ML-HSE06 with spin–orbit coupling gives an AlₓGa₁₋ₓAs (x = 0.625)/GaAs₁₋ₓPₓ (x = 0.875) heterostructure, strained to GaAs (001) (remark: this method failed a lab check) an electron barrier from the first layer into the second of -0.2 eV. ML-HSE06 with spin–orbit coupling gives In0.25Ga0.75As/Al0.5Ga0.5As0.6875P0.3125 on GaAs(110) (remark: this method failed a lab check) an electron barrier from the first layer into the second of 0.5 eV.